# Output of a DFT surrogate (not first-principles results)

With ML-r²SCAN+rVV10, we obtain for the TaNi₂OS(001) surface in Pnma a direction-averaged surface stress (tensile positive) of 0.88 N/m.
Calculations on Pb₂SeS in R-3m with ML-r²SCAN+SOC yield a linear-in-k valence-band spin-splitting parameter of 0.0000 eV Å.